Values estimated by a neural network for materials that may not exist:

Task: estimate the ML-r2SCAN+rVV10 result for AgBr2Cl11Cs2InLi in P-1, #2.
Answer: effective hole mass 5.7 m₀

Q: What does ML-r2SCAN+rVV10 give for non-crystalline Sn<sub>28.5</sub>Si<sub>3.7</sub>Zn<sub>1.7</sub>O<sub>66.1</sub> (remark: a learned potential made the glass)?
A: The per-atom formation energy is -1.84 eV atom⁻¹.

Q: What does ML-r2SCAN+rVV10 give for amorphous Lu0.51Ta0.35Al0.14O1.85 (remark: a learned potential made the glass)?
A: The Young's modulus of elasticity is 115 GPa.

Task: estimate the ML-r2SCAN+rVV10 result for Ag3CuHf12K8Sc4Te8 in Amm2, #38.
Answer: G 21.6 GPa